Calculated results with some random noise added

## 3C-SiC (F-43m), B on C's site next to P on Si's site
approximate HSE results
pairing energy for (B(C)-P(Si))^{0} from B(C)^{-} + P(Si)^{+} (energy released on pairing): 0.98 eV